These calculated values have been blurred a little, so none is exact

A pair made of P at the N position and Be at the Ga position in wurtzite gallium nitride (P63mc) was studied in approximate HSE06 (remark: Be_Ga–P_N(+5) can rearrange into a lower defect; Be_Ga–P_N(+5) has rearranged away from the named sites; Be_Ga–P_N(+5) may not be converged; Be_Ga–P_N can rearrange into a lower defect), where its trap level E_t − E_v (5+/+) equals 0.32 eV. Within approximate HSE06, a pair made of a missing O atom and W at the Hf position in monoclinic hafnium oxide (P21/c) is found to have a trap level E_t − E_v (2+/+) of 3.3 eV. A pair made of Mg at the Ga position and C at the O position in beta-gallium oxide was studied in approximate HSE06, where its trap level E_t − E_v (-/2-) equals 3.12 eV. A pair made of Mg at the Hf position and C at the O position in HZO (Pc) (ordered alloy) was studied in approximate HSE06 (remark: the host may rearrange around C_O–Mg_Hf(+4); C_O–Mg_Hf(+4) may not be converged), where its trap level E_t − E_v (4+/2+) equals 2.63 eV. A pair made of Cl at the S position and Al at the Zn position in zinc blende ZnS was studied in approximate HSE06 (remark: Al_Zn–Cl_S(+2) is lower with its parts further apart; the host may rearrange around Al_Zn–Cl_S(0)), where its trap level E_t − E_v (2+/0) equals 3.12 eV. Within approximate HSE06, a pair made of interstitial C and a substitutional Be impurity in carbon (Fd-3m) (remark: Be_C–C_i(+2) has rearranged away from the named sites; Be_C–C_i(0) has rearranged away from the named sites) is found to have a trap level E_t − E_v (2+/0) of 2.28 eV. A pair made of a missing N atom and Zn at the Al position in wurtzite aluminum nitride (P63mc) was studied in approximate HSE06, where its trap level E_t − E_v (+/0) equals 1.54 eV. Ga on Sn's site next to In on Sn's site in rutile SnO2 (P42/mnm) was studied in approximate HSE06 (remark: the host may rearrange around Ga_Sn–In_Sn(0)), where its trap level E_t − E_v (0/-) equals 0.6 eV. A vacancy of O next to a vacancy of O in cubic Y2O3 (Ia-3) was studied in approximate HSE06, where its trap level E_t − E_v (0/-) equals 4.96 eV. Within approximate HSE06, a pair made of Mo at the W position and Cl at the Se position in 2H-tungsten diselenide is found to have a trap level E_t − E_v (+/0) of 1.13 eV. Within approximate HSE06, a silicon–nitrogen divacancy in sinoite (disilicon dinitride oxide) (remark: v_N–v_Si(-1) can rearrange into a lower defect; v_N–v_Si(-2) can rearrange into a lower defect; v_N–v_Si can rearrange into a lower defect) is found to have a trap level E_t − E_v (-/2-) of 2.91 eV. Within approximate HSE06, a pair made of the H interstitial and C at the O position in low quartz (silica) is found to have a trap level E_t − E_v (+/0) of 1.85 eV.